Surrogate-model predictions

ThO2 (111) covered by TiSi2 (021) (Cmcm) was studied in surrogate r²SCAN+rVV10 (remark: this method failed a lab check: work of separation), where its ideal work of separation (W_sep) equals 0.91 J/m^2.

P6/mmm LaZn5(0001) on Pnma YAlO3(110) was studied in surrogate r²SCAN+rVV10 (remark: this method failed a lab check: work of separation), where its ideal work of separation (W_sep) equals 1.35 J/m^2.

CsHgF3 (100) covered by Cu (110) was studied in surrogate r²SCAN+rVV10 (remark: this method failed a lab check: work of separation), where its ideal work of separation (W_sep) equals 1.91 J/m^2.

Within surrogate r²SCAN+rVV10, baddeleyite-structured HfO2 (−111) covered by Ba (110) (remark: this method failed a lab check: a work of adhesion's change between two substrates) is found to have a separation work of 0.94 J/m^2.

Within surrogate r²SCAN+rVV10, ScAl3 (111) covered by Ta5Si3 (101) is found to have an ideal work of separation (W_sep) of 3.24 J/m^2.

cubic GaN (100) covered by KErTe2 (0001) was studied in surrogate r²SCAN+rVV10, where its ideal work of separation (W_sep) equals 0.92 J/m^2.

Within surrogate r²SCAN+rVV10, P63/mmc MoTe2(0001) on R-3m TlBiTe2(0001) is found to have an ideal work of separation (W_sep) of 0.27 J/m^2.

Within surrogate r²SCAN+rVV10, AlInP2 (001) [zincblende (100)] covered by Cu3TaTe4 (100) is found to have an ideal work of separation (W_sep) of 0.98 J/m^2.

Within surrogate r²SCAN+rVV10, Sn-terminated Ti2SnC (0001) covered by Zn (0001) (remark: this method has passed no lab check, and failed one on pairs that react) is found to have a separation work of 1.13 J/m^2.

R-3m RbLaO2(0001) on I4/mmm Sr2ZnN2(001) was studied in surrogate r²SCAN+rVV10, where its ideal work of separation (W_sep) equals 0.21 J/m^2.

perovskite CaSnO3 (010) covered by IrO2 (101) was studied in surrogate r²SCAN+rVV10 (remark: this method failed a lab check: work of separation), where its ideal work of separation (W_sep) equals 1.71 J/m^2.

Within surrogate r²SCAN+rVV10, P6/mmm VB2(10-12) on Fm-3m KBr(100) (remark: this method failed a lab check: work of separation) is found to have an ideal work of separation (W_sep) of 0.72 J/m^2.

Within surrogate r²SCAN+rVV10, CaPdF6 (11-20) covered by BaNbO3 (111) (remark: this method failed a lab check: work of separation) is found to have an ideal work of separation (W_sep) of 5.08 J/m^2.

AgCl (110) covered by NbAs2 (001) was studied in surrogate r²SCAN+rVV10 (remark: this method failed a lab check: work of separation), where its ideal work of separation (W_sep) equals 1.47 J/m^2.

Bi2Te3 (0001) covered by Co2AlSi2 (0001) was studied in surrogate r²SCAN+rVV10 (remark: this method failed a lab check: work of separation), where its ideal work of separation (W_sep) equals 0.45 J/m^2.

Within surrogate r²SCAN+rVV10, P63mc MgTe(11-20) on Fm-3m AgCl(100) is found to have an ideal work of separation (W_sep) of 0.58 J/m^2.

Within surrogate r²SCAN+rVV10, SrCuAs (11-20) covered by V8N (100) (remark: this method failed a lab check: work of separation) is found to have an ideal work of separation (W_sep) of 2.52 J/m^2.

Within surrogate r²SCAN+rVV10, HfS2 (0001) covered by Ni2Si (001) (remark: this method failed a lab check: work of separation) is found to have an ideal work of separation (W_sep) of 0.94 J/m^2.

Within surrogate r²SCAN+rVV10, ZnF2 (101) covered by MgO2H2 (0001) is found to have an ideal work of separation (W_sep) of 0.42 J/m^2.

Within surrogate r²SCAN+rVV10, Tl (10-10) covered by Pd (111) is found to have an ideal work of separation (W_sep) of 2.53 J/m^2.

LiGaO2 (100) covered by Ca (111) was studied in surrogate r²SCAN+rVV10 (remark: this method failed a lab check: a work of adhesion's change between two substrates), where its separation work equals 2.34 J/m^2.

ZnF2 (100) covered by Zr5Si3 (10-10) was studied in surrogate r²SCAN+rVV10 (remark: this method failed a lab check: work of separation), where its ideal work of separation (W_sep) equals 2.93 J/m^2.

CoSn (20-21) covered by TiAl3 (101) was studied in surrogate r²SCAN+rVV10, where its ideal work of separation (W_sep) equals 2.96 J/m^2.

Within surrogate r²SCAN+rVV10, Y2Si2O7 (111) covered by AgMg (110) (remark: this method failed a lab check: a work of adhesion's change between two substrates) is found to have a separation work of 1.02 J/m^2.

Within surrogate r²SCAN+rVV10, Nb3Au (110) covered by V2C (110) is found to have an ideal work of separation (W_sep) of 5.5 J/m^2.

Within surrogate r²SCAN+rVV10, Cmcm VB(010) on Pm-3m CsPbCl3(110) (remark: this method failed a lab check: work of separation) is found to have an ideal work of separation (W_sep) of 1.38 J/m^2.

Within surrogate r²SCAN+rVV10, CdF2 (110) covered by CuAu (101) (remark: this method failed a lab check: a work of adhesion's change between two substrates) is found to have a separation work of 0.91 J/m^2.

Within surrogate r²SCAN+rVV10, Pm-3m ScPt3(111) on Fm-3m Pt(100) is found to have an ideal work of separation (W_sep) of 4.21 J/m^2.

Within surrogate r²SCAN+rVV10, R-3m KHoS2(0001) on P-421m BaS3(100) is found to have an ideal work of separation (W_sep) of 0.51 J/m^2.

Ca3VN3 (010) covered by hexagonal Co (0001) was studied in surrogate r²SCAN+rVV10 (remark: this method failed a lab check: work of separation), where its ideal work of separation (W_sep) equals 1.31 J/m^2.

Si (100) covered by KLaS2 (10-14) was studied in surrogate r²SCAN+rVV10, where its ideal work of separation (W_sep) equals 0.82 J/m^2.

Within surrogate r²SCAN+rVV10, LaNbO4 (22-1) covered by BaAgP (0001) is found to have an ideal work of separation (W_sep) of 0.64 J/m^2.